Surrogate-model predictions

## Fm-3m ZrB12(111) on Pnma Cr3C(010)
ML-r2SCAN+rVV10 results
work of separation: 6.87 J/m²

## F-43m InP(100) on Cmcm Sr3Sn2O7(100)
ML-r2SCAN+rVV10 results
work of separation: 1.03 J/m²